Machine-learning estimates for real and hypothetical materials (not first-principles results):

Calculations on Pbam Bi2Al4O9(010) on P63/mmc MoTe2(0001), fit 2 with ML-r2SCAN+rVV10 (remark: this method failed a lab check) yield a separation work of 0.20 J/m².
With ML-r2SCAN+rVV10, we obtain for tetragonal BaSe3(001) on top of rhombohedral RbDyO2(10-14) (remark: this method failed a lab check) a separation work of 0.39 J/m².
Calculations on face-centered cubic Pd(110) on top of rhombohedral Bi(0001) with ML-r2SCAN+rVV10 (remark: this method failed a lab check) yield a separation work of 2.66 J/m².
Calculations on rutile-type RuO2(101) on top of cubic LaSb(100) with ML-r2SCAN+rVV10 (remark: this method failed a lab check) yield a separation work of 1.73 J/m².
With ML-r2SCAN+rVV10, we obtain for I41md NbP(001) on P-31m Ta2N(11-2-1) (remark: this method failed a lab check) a separation work of 4.51 J/m².
With ML-r2SCAN+rVV10, we obtain for L12 TmIn3(100) on top of trigonal TiSe2(0001) (remark: this method failed a lab check) a separation work of 1.30 J/m².
With ML-r2SCAN+rVV10, we obtain for hexagonal VB2(10-11) on top of trigonal La2O3(0001) (remark: this method failed a lab check) a separation work of 1.21 J/m².
With ML-r2SCAN+rVV10, we obtain for stannite-type Ag2ZnSnS4(103) on top of A15 Nb3Au(111) (remark: this method failed a lab check) a separation work of 3.39 J/m².
With ML-r2SCAN+rVV10, we obtain for orthorhombic KAs(001) on top of orthorhombic MoO3(100) (remark: this method failed a lab check) a separation work of 0.87 J/m².
With ML-r2SCAN+rVV10, we obtain for cubic Si(100) on top of orthorhombic SrSi6N8(110) (remark: this method failed a lab check) a separation work of 2.24 J/m².
With ML-r2SCAN+rVV10, we obtain for monoclinic Ag2SiS3(10-1) on top of cubic CaO(100) (remark: this method failed a lab check) a separation work of 0.55 J/m².
With ML-r2SCAN+rVV10, we obtain for hexagonal Zr(10-11) on top of hexagonal CdSe(10-10) (remark: this method failed a lab check) a separation work of 2.13 J/m².